Values estimated by a neural network for known or invented materials.

Hf₃N₂ in No. 182 / ML-r²SCAN+rVV10 / ρ_calc 13.5 g/cm3
Ag₃Ir₇ in No. 12 / ML-r2SCAN / volume per atom 15.2 Å³/atom
ScAl₃Zn₂Si₂As₈ in No. 215 / ML-HSE06 / estimated band gap including spin-orbit coupling 1.66 eV
YPtHf₄ in No. 187 / ML-r2SCAN / average imaginary part of the interband relative permittivity (800–2500 nm) 38.5
SnIr₃Ga₂ in No. 191 / ML-r2SCAN / v_l 4.82 km/s
Na2Cr28C21N8 in I-42m / ML-r2SCAN / largest principal plasma frequency 2.17 eV
FeAsP in No. 10 / ML-HSE06 / estimated minimum direct energy gap 1.52 eV
SnMn₃Ge₂ in No. 99 / ML-r2SCAN / energy change from FM to the most stable non-FM ordering -28 meV per magnetic atom